MgAg8Au4 (space group C2/m) was studied in ML-DFT (r2SCAN), where its reflectance at a wavelength of 450 nm equals 62 %. Within ML-r2SCAN + SOC, LiGe2O2(PO4) (space group C2/c) is found to have a conduction band spin-splitting energy of 0 meV. PrEuTiO4 (space group Pccn) was studied in ML-r2SCAN+U (remark: 4f moments left out), where its magnetization equals 0.79 T. Within ML-r2SCAN + SOC, Ba2SiS8O28 (space group P21/c) is found to have a VB spin-splitting coefficient α of 0.000 eV Å. Within ML-DFT (r2SCAN), BaNi2Pd3 (space group P6/mmm) is found to have a total magnetic moment per atom of 0.19 μB per atom. Within ML-r2SCAN+rVV10, I41/amd TaBO4(100) on P42/nmc ZrO2(101) is found to have a closest atomic contact across the interface of 1.9 angstrom. Ba2Zn3Si (space group Fmmm) was studied in ML-DFT (r2SCAN), where its volume-normalised absorption cross-section of a small spherical particle in water over 700–1350 nm equals 6.7 μm²/μm³. Within ML-DFT (r2SCAN), In15SnO24 (space group C2) is found to have a C44 of 62 GPa. KTlSbAsRuO6 (space group F222) was studied in ML-r2SCAN+U, where its elastic modulus (E) equals 61 GPa. Cs2Tc3Se6 (space group C2/c) was studied in ML-r2SCAN+rVV10 shifted to the HSE06 gap, where its birefringence at a wavelength of 589 nm equals 0.4. Within ML-r2SCAN and r2SCAN+rVV10, Cs2Te2 (space group P-62m) is found to have a n_max − n_min of 0.47. Within ML-DFT (r2SCAN), Ag3Tl (space group Fm-3m) is found to have an absorptance averaged over the solar spectrum in the opaque limit of 20 %. Within ML-DFT (r2SCAN), Zn3MnSe4 (space group I-42m) is found to have a highest Γ-point LO phonon wavenumber of 246 cm^-1. tetragonal TaP(103)/rhombohedral Ca2AsI(10-14), coincidence cell 3 was studied in ML-r2SCAN+rVV10, where its interface dipole potential equals 1.5 eV. Within ML-r2SCAN + SOC, C12H12CuN2O6 (space group Cc) is found to have a conduction band spin-splitting energy of 0 meV. BaGeO2 (space group R3) was studied in ML-DFT (r2SCAN), where its total magnetic moment per atom equals 0.00 μB per atom.